Surrogate-model predictions

ThGe(100) grown on PbS(100) was studied in ML-estimated r2SCAN+rVV10 (remark: this method failed a lab check: work of separation), where its interface separation energy equals 1.6 J/m^2.

BiTi8O7(010) grown on Li(110) was studied in ML-estimated r2SCAN+rVV10, where its interface separation energy equals 1.7 J/m^2.

Pbcn W2C(010) on Pnma Sn2S3(001) was studied in ML-estimated r2SCAN+rVV10 (remark: this method failed a lab check: work of separation), where its interface separation energy equals 2.5 J/m^2.

Cr(110) on YTaO4(010) (M′-fergusonite structure) was studied in ML-estimated r2SCAN+rVV10 (remark: this method failed a lab check: a work of adhesion's change between two substrates), where its work of interfacial separation per unit area equals 1.5 J/m^2.

Ru2Si(010) grown on A15 W(110) was studied in ML-estimated r2SCAN+rVV10, where its interface separation energy equals 5.3 J/m^2.

Pm-3m TmTl(110) on C2/m CuAl(10-1) was studied in ML-estimated r2SCAN+rVV10, where its interface separation energy equals 2.2 J/m^2.

Ag(110) grown on CuAu3(100) was studied in ML-estimated r2SCAN+rVV10, where its interface separation energy equals 2.6 J/m^2.

C2/c NdNbO4(010) on I4/mcm TlSe(100) was studied in ML-estimated r2SCAN+rVV10, where its interface separation energy equals 0.5 J/m^2.

Cr(111) grown on PtSn(10-10) was studied in ML-estimated r2SCAN+rVV10, where its interface separation energy equals 3.2 J/m^2.

Within ML-estimated r2SCAN+rVV10, R-3 NiTiO3(10-11) on P-31m CdAs2O6(10-10) is found to have an interface separation energy of 1.6 J/m^2.

Within ML-estimated r2SCAN+rVV10, Pm-3m HfIr3(100) on I41/amd Mo2N(001) is found to have an interface separation energy of 4.5 J/m^2.

Within ML-estimated r2SCAN+rVV10, Hf(10-10) grown on Ge2ON2(110) (remark: this method failed a lab check: work of separation) is found to have an interface separation energy of 3.6 J/m^2.

I4/mcm Ta2Ni(211) on R-3m RbSmO2(10-14) was studied in ML-estimated r2SCAN+rVV10 (remark: this method failed a lab check: work of separation), where its interface separation energy equals 1.5 J/m^2.

Within ML-estimated r2SCAN+rVV10, cubic TaN(100) grown on KLaS2(10-14) (remark: this method failed a lab check: work of separation) is found to have an interface separation energy of 0.8 J/m^2.

Within ML-estimated r2SCAN+rVV10, SrAg5(0001) grown on ScAl3C3(0001) (remark: this method failed a lab check: work of separation) is found to have an interface separation energy of 1.5 J/m^2.

Within ML-estimated r2SCAN+rVV10, HfSi(001) grown on Ru7B3(10-10) is found to have an interface separation energy of 4 J/m^2.

NiAs(10-11) grown on NbRu(101) was studied in ML-estimated r2SCAN+rVV10, where its interface separation energy equals 3.5 J/m^2.

Within ML-estimated r2SCAN+rVV10, Ni3Sn4(100) grown on CrB(111) is found to have an interface separation energy of 3.2 J/m^2.

Within ML-estimated r2SCAN+rVV10, P4/mmm TiAl(001) on Pm-3m BaSnO3(110) (remark: this method failed a lab check: work of separation) is found to have an interface separation energy of 4 J/m^2.

V3Si(110) grown on Sc2Si2O7(010) was studied in ML-estimated r2SCAN+rVV10 (remark: this method failed a lab check: work of separation), where its interface separation energy equals 2.1 J/m^2.

Sc5Si3(0001) grown on RuAl2(001) was studied in ML-estimated r2SCAN+rVV10 (remark: this method failed a lab check: work of separation), where its interface separation energy equals 2.8 J/m^2.

Within ML-estimated r2SCAN+rVV10, Bi(0001) on BeO(11−20) (remark: this method failed a lab check: a work of adhesion's change between two substrates) is found to have a work of interfacial separation per unit area of 0.3 J/m^2.

Al(111) grown on FePt(100) was studied in ML-estimated r2SCAN+rVV10, where its interface separation energy equals 4.6 J/m^2.

Zr3AlN(021) grown on LiCl(100) was studied in ML-estimated r2SCAN+rVV10 (remark: this method failed a lab check: work of separation), where its interface separation energy equals 0.7 J/m^2.